Estimated by a model fitted to DFT

* m-HfO2, F–Ni defect pair (F_i–Ni_Hf): ML-estimated hybrid DFT (HSE06) complex binding energy (Ni_Hf^0 + F_i^1- ⇌ (Ni_Hf–F_i)^1-, positive if bound) 0.95 eV